crystal; space group; case; theory; ionization potential [eV]
La4C2CuW2O13Br5; P-1; (100) surface plane; ML-r2SCAN+rVV10; 5.72
Ba3CoO5; P4/ncc; (100) surface; ML-r2SCAN+rVV10; 3.18
Nb8Ga3FeO26; I4/m; (110) surface; ML-r²SCAN; 7.20
NaAgCdSe2; P3; (10-10) surface plane; ML-r2SCAN+rVV10; 4.83